Estimates, from a fitted model

In what follows, the ML-estimated static dielectric constant of RbSc(SO3)2 (No. 186) is taken as 8.0.

props['Lu0.2Zr0.8MnSi']['ML-estimated Debye characteristic temperature'] = '442 K'